compound & space group & functional & distance to the next valence band of its spin [eV] \\
\hline
Si₂H₈Br₂N₄NiS₂ & Cc, No. 9 & ML-r²SCAN+rVV10 & 0.044 \\
MoPtS₄ & P2₁, No. 4 & ML-r²SCAN+U & 0.093 \\
RbTl₂UI₆ & R3, No. 146 & ML-r²SCAN+U+rVV10 & 0.001 \\
ScTaVCu₂O₇ & Cc, No. 9 & ML-r²SCAN+U & 0.010 \\
Tl2VO4 & P-3m1 & ML-r²SCAN+U & 0.325 \\
LaAgCu2Cl8 & I-4 & ML-r2SCAN & 0.016 \\
Mg₃Mn₂Fe₂Pb₂Cl₈F₁₂ & P1, No. 1 & ML-r²SCAN+U+rVV10 & 0.397 \\
EuZrSiO₅ & C2/c, No. 15 & ML-r2SCAN & 0.001 \\